ML estimates for materials that may not exist (not simulated directly)

Calculations on Si3N4(10-10) (P6_3/m) covered by In(110) (I4/mmm) with ML-r2SCAN+rVV10 with HSE06 band edges (remark: this method failed a lab check) yield an electron Schottky barrier of 3.8 eV.

With ML-r2SCAN+rVV10 with HSE06 band edges, we obtain for CaS(100) (Fm-3m) covered by PdCoO2(01-12) (R-3m) (remark: this method failed a lab check) an electron Schottky barrier of 1.9 eV.

Calculations on Rb2S5(001) (P2_12_12_1) covered by ZrGe(001) (Pnma) with ML-r2SCAN+rVV10 with HSE06 band edges (remark: this method failed a lab check) yield an electron Schottky barrier of 1.3 eV.

Calculations on HfO2(110) (Fm-3m) covered by V8N(110) (P4_2/mnm) with ML-r2SCAN+rVV10 with HSE06 band edges (remark: this method failed a lab check) yield an electron Schottky barrier of 1.1 eV.

With ML-r2SCAN+rVV10 with HSE06 band edges, we obtain for HgF2(100) (Fm-3m) covered by Al(100) (Fm-3m) (remark: this method failed a lab check) an electron Schottky barrier of -0.2 eV.

With ML-r2SCAN+rVV10 with HSE06 band edges, we obtain for LaOF(101) (P4/nmm) covered by AuSn(10-11) (P6_3/mmc) (remark: this method failed a lab check) an electron Schottky barrier of 3.3 eV.

Calculations on Ca2Ta2O7(110) (Fd-3m) covered by NiSi2(111) (Fm-3m) with ML-r2SCAN+rVV10 with HSE06 band edges (remark: this method failed a lab check) yield an electron Schottky barrier of 1.2 eV.

Calculations on AgScO2(01-12) (R-3m) covered by WSi2(110) (I4/mmm), fit 3 with ML-r2SCAN+rVV10 with HSE06 band edges (remark: this method failed a lab check) yield an electron Schottky barrier of 1.1 eV.

Calculations on SrBiO3(10-1) (P2_1/c) covered by LiZn(110) (Fd-3m) with ML-r2SCAN+rVV10 with HSE06 band edges (remark: this method failed a lab check) yield an electron Schottky barrier of -0.1 eV.

Calculations on CsLuO2(0001) (R-3m) covered by Ag(111) (Fm-3m) with ML-r2SCAN+rVV10 with HSE06 band edges (remark: this method failed a lab check) yield an electron Schottky barrier of 3.9 eV.

Calculations on P63/mmc V2AlC(0001) on Cm B4C(010) with ML-r2SCAN+rVV10 with HSE06 band edges (remark: this method failed a lab check) yield an electron Schottky barrier of 2.3 eV.

Calculations on P63/mmc Re(10-11) on Fm-3m Na2S(111) with ML-r2SCAN+rVV10 with HSE06 band edges (remark: this method failed a lab check) yield an electron Schottky barrier of 0.3 eV.